At the ML-DFT-r2SCAN level, ruthenium niobium oxide (Ru$_{7}$Nb$_{3}$O$_{20}$) (Cmmm, orthorhombic) shows a bare plasma frequency ω$_{pl}$ of 1.32 eV.
According to ML-r2SCAN+rVV10, the Rb-Au-Bi compound Rb$_{3}$Au$_{3}$Bi$_{2}$ (R$\bar{3}$m, rhombohedral) has a modulus of rigidity of 9.2 GPa.
At the ML-r2SCAN+rVV10 level, lead titanium selenide (PbTi$_{2}$Se) (Cmmm, orthorhombic) shows a predicted band gap E$_{g}$ of 0.00 eV.
According to ML-DFT-PBEsol, Ga$_{7}$Zn$_{16}$Li$_{7}$SbH (211) (Fm$\bar{3}$m, cubic) has an E$_{surf}$ of 0.75 J/m^2.
According to ML-r2SCAN+rVV10, amorphous Al58Si42 oxynitride with 32% N (remark: a learned potential made the glass) has an energy of formation from the elements of -2.44 eV per atom.
At the ML-DFT-r2SCAN level, the a-SiO$_{2}$/a-HfO$_{2}$ interface with Lu–Yb oxide interlayer (cation ratio 50:50) (remark: a learned potential made the glass; this method failed a lab check; the HfO2 is largely crystalline) shows a ΔV$_{T}$ of -0.262 V.
At the ML-DFT-r2SCAN level, ZrGe2 on AlN(0001) shows an interface energy E$_{int}$ of 1.76 J/m^2.
At the ML-r2SCAN+U level, Va$_{\mathrm{F}}$ (q = 0) in potassium calcium nickel fluoride (K$_{2}$CaNiF$_{6}$) (Pmn2$_{1}$, orthorhombic) (F-rich chemical potentials) shows a ΔE$_{f}$ of 5.89 eV.
According to ML-DFT-r2SCAN, amorphous Te85Ti15 oxide (remark: a learned potential made the glass) has a zero-frequency dielectric constant of 24.3.
According to ML-DFT-r2SCAN, amorphous aluminum scandium phosphorus oxide (Sc/(Al+Sc+P) = 0.36, P/(Al+Sc+P) = 0.19) (remark: a learned potential made the glass) has a zero-frequency dielectric constant of 10.3.
According to ML-RPBE, the (001) surface plane of potassium selenide (K$_{3}$Se$_{2}$) (I4/mmm, tetragonal) has a hydrogen adsorption energy calculated with the RPBE functional of 0.49 eV.
At the ML-DFT-r2SCAN level, cesium yttrium fluoride (CsYF$_{5}$) (Imma, orthorhombic) shows a predicted band gap E$_{g}$ of 1.00 eV.
According to ML-DFT-r2SCAN, Ta$_{3}$Ni$_{3}$As$_{24}$Os$_{9}$Au (P2/m, monoclinic) has a formation energy of -0.28 eV per atom.
At the ML-DFT-r2SCAN level, a RuY/SiO$_{2}$ stack (remark: a learned potential made the glass) shows an unrelaxed interfacial separation energy per unit area of 2.14 J/m^2.
According to ML-DFT-HSE06, ZnCr3O7 (R-3) has an optical dielectric constant of 6.23.
At the ML-DFT-r2SCAN level, the (100) surface plane of bismuth vanadium oxide (Bi$_{4}$V$_{2}$O$_{11}$) (P2$_{1}$, monoclinic) (from the bulk band edges) shows an IP of 6.94 eV.
At the ML-DFT-HSE06 level, Cs2Sr3I8 (C2/m) shows a predicted band gap E$_{g}$ of 5.05 eV.
At the ML-r2SCAN with HSE06 band edges level, Va$_{\mathrm{Li}}$ in BeLi$_{2}$SiS$_{4}$ (I$\bar{4}$, tetragonal) (at the allowed chemical potentials that minimize its formation energy) (remark: further charges may be stable) shows a midgap formation energy of 0.17 eV.
According to ML-r2SCAN with HSE06 band edges, the Eu/O-terminated diamond(111) interface (remark: this method failed a lab check) has an electron Schottky barrier of 3.89 eV.
At the ML-r2SCAN+rVV10 with HSE06 band edges level, Pt(001) on LaGaO3(120) (orthorhombic perovskite structure) shows an electron Schottky barrier of 3.07 eV.
At the ML-DFT-r2SCAN level, Ir3BeGa2 (P4mm) shows a modulus of rigidity of 114 GPa.
According to ML-r2SCAN0, K3NaZn4B4O12 (P-1) has an optical dielectric constant of 2.49.
According to ML-DFT-r2SCAN, DyZnTl (C2/m) has a bare plasma frequency ω$_{pl}$ of 3.56 eV.
According to an ML model of the study of adsorption in HSE06 (starting from r2SCAN's structures), the (111) surface of NH4InI3 (Pmm2) has a ΔE$_{ads}$(CO) at the HSE06 level of -0.16 eV.
According to ML-DFT-r2SCAN, amorphous tin titanium oxide (Sn$_{0.75}$Ti$_{0.25}$O$_{2}$) (remark: a learned potential made the glass) has a zero-frequency dielectric constant of 16.6.
According to ML-r2SCAN+rVV10, a-Ge-Se-As (40 at.% Se and 15 at.% As, balance Ge) (remark: a learned potential made the glass) has a Young modulus of 33.4 GPa.
According to ML-DFT-r2SCAN, the Sc$_{3}$Si$_{5}$/GaP(110) interface has an interface energy E$_{int}$ of 0.15 J/m^2.
According to an ML model of a dielectric-dependent hybrid + SOC, the interface of β-Al$_{1.25}$In$_{0.5}$Ga$_{0.25}$O$_{3}$ with β-(Al$_{0.25}$Ga$_{0.75}$)$_{2}$O$_{3}$ on β-Al$_{0.25}$Ga$_{1.75}$O$_{3}$($\bar{2}$01) (remark: this method failed a lab check) has a valence band offset (β-Al$_{1.25}$In$_{0.5}$Ga$_{0.25}$O$_{3}$ relative to β-Al$_{0.5}$Ga$_{1.5}$O$_{3}$) of 0.15 eV.
At the ML-DFT-HSE06 level, Ac$_{2}$RbSbTe$_{2}$ (P$\bar{3}$m1, trigonal) shows a predicted band gap E$_{g}$ of 1.33 eV.
According to ML-DD-RSH-CAM, As$_{\mathrm{Te}}$ in In$_{6}$TeO$_{12}$ (R$\bar{3}$, rhombohedral) (remark: further charges may be stable) has an E(+/0) - E$_{VBM}$ of 1.38 eV.
At the ML-r2SCAN with HSE06 band edges level, the Ta$_{5}$B$_{6}$/InGaP$_{2}$(001) interface (remark: this method failed a lab check) shows an electron Schottky barrier of 0.86 eV.
At the ML-r2SCAN+rVV10 level, Ca$_{3}$BN$_{3}$(110)/tetragonal HfO$_{2}$(100) (remark: this method failed a lab check) shows a work per unit area to separate the interface into two free surfaces of 1.93 J/m^2.